Output of a DFT surrogate for possibly hypothetical materials

KAgZrS3 [P21/m] | ML-DFT (r2SCAN) | effective mass of a hole (m*h) 1.06 m0
FeGa3 (iron trigallide) [Pnma], migration of the Ga vacancy, path: the easiest | ML-r2SCAN on a learned potential's paths | migration barrier 0.54 eV
Na3Cr3SnS8 [R-3m], Sn on Na's site, in the growth that favours it most | ML-r2SCAN with HSE06 band edges (remark: further charges may be stable) | formation energy with the Fermi level at midgap 0.35 eV
LaCrN3 (lanthanum chromium nitride) [Amm2] | ML-hybrid DFT (HSE06) | estimated VBM–CBM gap 0.82 eV
SrHfO3/Bi0.5La0.5ScO3, coherently strained to (001)-oriented LaIn0.5Lu0.5O3 | an ML model of a dielectric-dependent hybrid+SOC (remark: this method failed a lab check) | ΔEc (La0.5Bi0.5ScO3 relative to SrHfO3) -1.43 eV
In0.0625Al0.9375As0.875Sb0.125/Hg0.125Zn0.5Cd0.375S on GaAs(001) | ML-HSE06+SOC (remark: this method failed a lab check) | ΔEv (In0.0625Al0.9375As0.875Sb0.125 relative to Hg0.125Zn0.5Cd0.375S) 1.25 eV
Hf6Rb2Ge6O25 [C2/m] | ML-DFT (r2SCAN) | bulk modulus 80 GPa
VH2 deposited on CdSe (0001) | ML-r2SCAN with HSE06 band edges (remark: this method failed a lab check) | electron injection barrier -0.27 eV
Mg5C [C2/m] | ML-DFT (r2SCAN) | bulk modulus 48.2 GPa
ordered Sr0.5Ca1.5Ge [Pmc2_1], native Ca interstitial (Ca_i), in the growth that favours it most | ML-r2SCAN with HSE06 band edges (remark: further charges may be stable) | formation energy with the Fermi level at midgap 2.06 eV
intermetallic ZrMgIr2Ga2 [Fm-3m] | ML-DFT (r2SCAN) | plasma frequency 4.97 eV
Ga2BiP (gallium bismuth phosphide) [I-42d], In interstitial (In_i) | an ML model of the study of a defect (r2SCAN+rVV10, against HSE06's band edges) (remark: further charges may be stable) | ΔEf of the defect at midgap under optimal growth conditions for its formation 2.76 eV